Machine-learning estimates, not calculations

When interstitial carbon diffusion in CdTe in F-43m (zinc-blende, charge -2) is calculated with ML-estimated HSE06, the migration barrier is 1 eV.

When one B atom in place of a host Be atom as a nearest neighbour of interstitial C in wurtzite BeO is calculated with ML-estimated HSE06 (remark: shallow levels aren't counted), the +5/+3 level, VBM-referenced is 1.09 eV.

We ran ML-estimated HSE06 on Nb in place of one Al atom paired with a vacant N site in wurtzite AlN in P63mc (remark: shallow levels aren't counted) and found that its E(+1/0) − E_VBM is 3.34 eV.

We ran surrogate HSE06 on Fe on In's site next to interstitial F in c-In2O3 and found that its binding energy (positive if they attract) (Fermi level at the host's own trapped hole's level) is 0.13 eV.

We ran surrogate HSE06 on N occupying one O site with Cu at an interstitial site as its nearest neighbour in Hf0.5Zr0.5O2 in hafnia's polar orthorhombic form, with Hf and Zr in alternate (001) planes and found that its binding energy (positive if they attract) (N_O(+3) + Cu_i(+2) → N_O–Cu_i(+5)) is -0.71 eV.

When the Ni_i defect next to Sc on the Hf sublattice in monoclinic HfO2 is calculated with ML-estimated HSE06 (remark: shallow levels aren't counted), the transition level above valence band (+1/0) is 2.53 eV.

When the B_Si-Ni_i pair in zinc-blende SiGe in F-43m (an ordered alloy) is calculated with ML-predicted HSE06, the complex binding energy, B_Si(-1) + Ni_i(+1) → B_Si–Ni_i(0) is 0.52 eV.

We ran surrogate HSE06 on the Cd_Ga substitutional defect paired with a single Ga vacancy at nearest-neighbour distance in beta-Ga2O3 (remark: shallow levels aren't counted) and found that its energy of the +2/+1 transition above the valence band top is 0.66 eV.

When substitutional calcium on the zirconium sublattice next to a copper interstitial in monoclinic ZrO2 is calculated with surrogate HSE06, the binding energy (positive if they attract) (between neutral defects) is 5.79 eV.

We ran ML-estimated HSE06 on Si substituting for N with the K_i defect as its nearest neighbour in wurtzite GaN and found that its defect-pair binding energy for Si_N(0) + K_i(+1) → Si_N–K_i(+1) is 0.35 eV.

When the 0 state of Se_O–V_O pair in La2O3 in P-3m1 (hexagonal) is calculated with ML-HSE06, the migration enthalpy is 3 eV.

We ran ML-HSE06 on Al at a site normally held by Ce adjacent to substitutional Be on the Ce site in fluorite CeO2 (remark: shallow levels aren't counted) and found that its transition level for 0/-1 relative to the VBM is 1.16 eV.

When As on the C sublattice and W substituting for C side by side in C in Fd-3m is calculated with estimated HSE06 (remark: shallow levels aren't counted), the transition level above valence band (0/-1) is 3.82 eV.

When a cobalt interstitial complexed with a vanadium interstitial in diamond cubic Si is calculated with ML-hybrid DFT (HSE06), the complex binding energy for Co_i^{•} + vanadium_i^{×} ⇌ (Co_i–vanadium_i)^{•} (energy cost of separating the pair) is 0.59 eV.

We ran ML-estimated HSE06 on Hf substituting for Si and Fe at a site normally held by Si side by side in β-Si3N4 and found that its binding energy (positive if they attract) (Fe_Si(-2) + Hf_Si(-1) → Fe_Si–Hf_Si(-3)) is -0.4 eV.

When migration of interstitial iron in HfSiO4 in I41/amd (zircon-type, charge +1) is calculated with surrogate r2SCAN, the migration barrier is 0.53 eV.

We ran surrogate HSE06 on Cd on Al's site next to Zr on Al's site in α-Al2O3 in R-3c and found that its energy lowering upon pairing, Cd_Al(-1) + Zr_Al(-1) → Cd_Al–Zr_Al(-2) is -0.12 eV.

We ran ML-estimated HSE06 on a single Cl atom replacing C and the Li_i defect side by side in 3C-SiC and found that its neutral-state association energy is 0.38 eV.

We ran surrogate r2SCAN on W substituting Si and migrating via a Si vacancy in TiSi2 in Fddd (C54) and found that its hopping barrier for long-range diffusion is 1.87 eV.

We ran ML-predicted HSE06 on Be at a site normally held by Zn adjacent to substitutional Mo on the Zn site in zinc-blende ZnS (remark: shallow levels aren't counted) and found that its 0/-1 thermodynamic level (from VBM) is 3.13 eV.

We ran ML-predicted r2SCAN on the +4 state of interstitial Ti in ZnO (wurtzite) and found that its migration energy is 1.47 eV.

We ran ML-r2SCAN on Ge interstitial in charge state -2 in zinc-blende ZnTe and found that its migration energy is 0.83 eV.

When Co migration by the interstitial mechanism in GaAs in F-43m (zinc-blende, charge 0) is calculated with ML-predicted r2SCAN, the migration barrier is 0.34 eV.

When Al on In's site next to F on P's site in zinc-blende InP in F-43m is calculated with surrogate HSE06 (remark: shallow levels aren't counted), the thermodynamic charge transition level (+2/0) from the valence band is 0.94 eV.

We ran ML-HSE06 on C substituting for O as a nearest neighbour of C substituting for Si in ZrSiO4 in I41/amd and found that its binding energy for C_O(+4) + C_Si(0) → C_O–C_Si(+4) is 3.68 eV.

We ran ML-estimated HSE06 on N at a site normally held by O in the first coordination shell of one P atom in place of a host O atom in bixbyite Sc2O3 (remark: shallow levels aren't counted) and found that its E(+6/+4) − E_VBM is 1.27 eV.

When a defect pair of vanadium in an interstitial position and substitutional cadmium on the magnesium site in rock-salt MgO is calculated with ML-predicted HSE06 hybrid DFT (remark: shallow levels aren't counted), the transition level above valence band (+2/+1) is 3.92 eV.

We ran ML-predicted r2SCAN on interstitially diffusing Hf [+4] in Y3Al5O12 (garnet) and found that its migration barrier is 1.74 eV.

When As on Ge's site next to Se on Ge's site in germanium is calculated with estimated HSE06, the equilibrium binding energy at the conduction band's bottom is 0.42 eV.

When interstitial Zr atoms [+4] in litharge-type SnO is calculated with ML-r2SCAN, the migration barrier is 1.26 eV.

When the Ag_Ge-As_Ge complex in rutile GeO2 in P42/mnm is calculated with surrogate HSE06 (remark: shallow levels aren't counted), the thermodynamic charge transition level (0/-1) from the valence band is 1.21 eV.

We ran ML-HSE06 on the Al_B substitutional defect in the first coordination shell of interstitial Li in hexagonal BN and found that its reaction energy gain for Al_B(0) + Li_i(+1) → Al_B–Li_i(+1) is 0.54 eV.